Estimates, from a fitted model

For each compound: ML-estimated total thermal conductivity [W/(m K)]; ML-estimated volume modulus [GPa]; ML-estimated formation enthalpy [eV per atom]; ML-estimated melting point [K]
LaSn0.96Pb0.04F7 is 1.9, 41, -3.40, 1064
Eu3V4Cu3Se3O13 is 2.2, 100, -2.25, 1382
Nd2Ge2O7 is 2.2, 130, -2.90, 1739
Pt4SeO3 is 10, 180, -0.37, 1472
CaBa2Sb2 is 1.1, 29, -1.18, 1494
CaCF3 is 2.1, 47, -2.92, 924
Mo0.97W0.03Te2 is 16, 38, -0.31, 1429
CuCr0.4Sn1.6S4 is 1.1, 64, -0.55, 1068
Rb3OH is 1.1, 15, -0.87, 724
KAg5Te3 (space group P42/mnm, tetragonal) is 0.21, 37, -0.33, 1052
Lu2Hf3Tl12FeS16 is 0.54, 35, -1.03, 1120
KBSO is 1.9, 20, -1.82, 769
Li2SiS3 is 4.3, 40, -1.25, 1124
Fe4FO6 is 7.8, 180, -1.81, 1604
GeSe5Y2 is 1.1, 55, -1.45, 1438
SbIO4 is 3.3, 48, -0.98, 966
CeOAsS2 is 1.0, 61, -1.85, 1312
MnVSn is 5.6, 100, -0.12, 1375
CdH3BrO5 is 1.1, 27, -0.67, 598
LiTcO4 is 2.8, 28, -1.70, 721
Ce3Ga5O12 (space group Ia-3d, cubic) is 4.8, 160, -2.89, 2022
Cu0.9Co0.1MgSb is 7.0, 64, -0.31, 1166
Ba3Sr9Ga2As10 is 0.8, 40, -1.21, 1619
Li5GaF8 is 3.0, 54, -3.16, 949
MgSn0.1Si0.9N2Yb0.02O0.03 is 13, 170, -1.33, 2066
ZrSe4I6 is 0.68, 12, -0.50, 616
CdSeO4 is 3.8, 63, -1.09, 1045
Mn3AgP3H2O12 is 1.9, 80, -2.09, 1082
SmH2SO5F is 1.3, 64, -2.27, 880
Tl2GeSe3 is 0.41, 20, -0.38, 734
Al0.05In1.91Ni3.1Se1.18S0.72 is 11, 90, -0.41, 1130